Estimated by a model fitted to DFT

Formula	Space group	Case	Theory	Result
ZrO2	P21/c	W_int^+3, monoclinic	ML-predicted r2SCAN	energy barrier for diffusion (excluding formation) 2.76 eV
fcc Ir	-	vacancy-mediated Na_Ir (V_Ir partner)	ML-r2SCAN	rate-limiting migration barrier 2.55 eV
rock-salt TiC	-	Ni on the C site paired with a C vacancy	ML-r2SCAN	long-range migration barrier 4.22 eV
diamond	-	Y_C–V_C pair [-1]	ML-estimated HSE06	hopping barrier for long-range diffusion 9.32 eV
AlN	P63mc	interstitial Hf atoms in charge state +2, wurtzite	ML-estimated HSE06	kinetic barrier to long-range diffusion 1.96 eV
Sc2O3	Ia-3	Y migration by the vacancy mechanism, bixbyite, on Sc's site, paired with a vacancy of Sc, charge -3	ML-estimated r2SCAN	migration barrier 2.84 eV
BAs	F-43m	interstitial I atom in charge state -1, zinc-blende	surrogate r2SCAN	migration barrier 1.71 eV
bixbyite Y2O3	-	B_int, q = +1	ML-estimated r2SCAN	long-range migration barrier 1.58 eV